According to ML-r2SCAN+rVV10, a (20-1)-oriented surface of magnesium arsenide (space group C2/m) has an E_vac − E_VBM of 4.19 eV.

According to ML-r2SCAN, a (010)-oriented surface of calcium bromide fluoride (space group Pna21) has an E_vac − E_VBM of 7.28 eV.